hexagonal CuMn2TeSe2 (space group #187); ML-r²SCAN, quasi-harmonic to first order; average linear CTE at room temperature (r2SCAN): 14 ppm/°C